Machine-learning estimates for materials that may not exist

ML-r2SCAN run on rhombohedral Ni9Ga2Sb in R3m, no. 160 finished: elastic modulus c13 = 127 GPa
ML-r²SCAN+U run on monoclinic MnSe2O5 in C2/c, no. 15 finished: elastic modulus c13 = 28 GPa
ML-r²SCAN+U run on BiCuMn2O6 in R3 finished: elastic modulus c13 = 96 GPa
ML-r²SCAN+rVV10 run on RbBa2O5 in C2/c finished: elastic modulus c13 = 33 GPa
ML-r²SCAN+rVV10 run on La3GeS2 in Immm finished: elastic modulus c13 = 47 GPa
ML-r²SCAN+rVV10 run on monoclinic AgMg2InSe4 in Cm, no. 8 finished: elastic modulus c13 = 38 GPa
ML-r²SCAN+rVV10 run on tetragonal MnSnTe in P4/nmm, no. 129 finished: elastic modulus c13 = 28 GPa
ML-r2SCAN run on HfAuAl in P-6m2 finished: elastic modulus c13 = 87 GPa
ML-r2SCAN run on hexagonal Ti6CuBi2 in P-62m, no. 189 finished: elastic modulus c13 = 76 GPa
ML-r²SCAN+rVV10 run on orthorhombic K2RbVSe4 in Fddd, no. 70 finished: elastic modulus c13 = 12 GPa
ML-r2SCAN run on Lu3CuO5 in P21/c finished: elastic modulus c13 = 92 GPa
ML-r2SCAN run on monoclinic Sr3Ga2Si4 in C2/m, no. 12 finished: elastic modulus c13 = 26 GPa
ML-r2SCAN run on triclinic Sr2CuCrO6 in P-1, no. 2 finished: elastic modulus c13 = 75 GPa
ML-r2SCAN run on tetragonal HfPt6Mg in P4/mmm, no. 123 finished: elastic modulus c13 = 182 GPa
ML-r2SCAN run on rhombohedral NiPdO3 in R-3, no. 148 finished: elastic modulus c13 = 141 GPa
ML-r2SCAN run on monoclinic Y4AlCu2Ge8Au in C2/m, no. 12 finished: elastic modulus c13 = 60 GPa
ML-r2SCAN run on rhombohedral Zr3ReFe8 in R3m, no. 160 finished: elastic modulus c13 = 96 GPa
ML-r²SCAN+rVV10 run on tetragonal CsCuPS4 in I-4, no. 82 finished: elastic modulus c13 = 11 GPa
ML-r2SCAN run on hexagonal SrAg4La6 in P-6m2, no. 187 finished: elastic modulus c13 = 27 GPa
ML-r2SCAN run on monoclinic AgTi2Se in P21/c, no. 14 finished: elastic modulus c13 = 67 GPa
ML-r2SCAN run on La3Zn2Ga2 in C2/m finished: elastic modulus c13 = 35 GPa
ML-r2SCAN run on LaNiTeSi2 in C2/m finished: elastic modulus c13 = 47 GPa
ML-r2SCAN run on Zn12Fe5Cu5N8 in P-3m1 finished: elastic modulus c13 = 74 GPa
ML-r²SCAN+rVV10 run on rhombohedral LaY2BiPdSe6 in R-3, no. 148 finished: elastic modulus c13 = 41 GPa